These calculated values have been blurred a little, so none is exact

* Si-I, As on Si's site next to interstitial C: approximate HSE06 binding energy with pair and constituents neutral 0.21 eV
* corundum (Al2O3), Hf at an Al site paired with an O atom at an interstitial site: approximate HSE06 binding energy (positive if they attract) (Hf_Al(+1) + O_i(-2) → Hf_Al–O_i(-1)) 1.97 eV
* beta-Ga2O3 in C2/m, C-on-O substitution in the first coordination shell of the Li_Ga substitutional defect: approximate HSE06 (remark: C_O–Li_Ga(0) has rearranged away from the named sites) binding energy of the neutral pair 4.32 eV
* HfO2 in Pca21, Y replacing a Hf atom next to the O vacancy: approximate HSE06 energy released by the reaction Y_Hf(-1) + v_O(0) → Y_Hf–v_O(-1) 0 eV
* m-ZrO2, Ge-on-Zr substitution paired with Hf at a site normally held by Zr at nearest-neighbour distance: approximate HSE06 neutral binding energy -0.36 eV
* alpha-GaN, nearest-neighbour configuration of Fe at a site normally held by Ga and C substituting for Ga: approximate HSE06 association energy for C_Ga(+1) + Fe_Ga(0) → C_Ga–Fe_Ga(+1) 0.43 eV
* 4H-SiC, Be_Si-Ti_Si pair: approximate HSE06 fixed-charge binding energy for Be_Si(-2) + Ti_Si(0) → Be_Si–Ti_Si(-2) -0.01 eV
* α-quartz SiO2, C on Si's site next to Sn on Si's site: approximate HSE06 (remark: the host may rearrange around C_Si–Sn_Si(-1)) energy lowering upon pairing, C_Si(0) + Sn_Si(-1) → C_Si–Sn_Si(-1) 0.59 eV